Properties predicted by machine learning for materials that may not exist (not first-principles results):

Formula & Space group & Functional & Remark & Result \\
\hline
a-ZrO2–crystalline Ni3Al interface & - & ML-r²SCAN & a learned potential made the glass & unrelaxed W_sep 1.8 J/m² \\
BaTiO3(11-20) [R3m]/LaAlO3(110) [Pm-3m] & - & ML-r²SCAN+rVV10 with HSE06 band edges & - & VBM of BaTiO3 relative to LaAlO3 -0.1 eV \\
Mg2Zn2SeSO2 & Cc & ML-r²SCAN & without LO-TO splitting & top zone-centre optical mode 529 1/cm \\
a-Zr0.6La0.4O1.8/GaN gate stack & - & ML-r²SCAN with hybrid band edges & a learned potential made the glass; this method failed a lab check & CBM of Zr0.6La0.4O1.8 relative to GaN 1.6 eV \\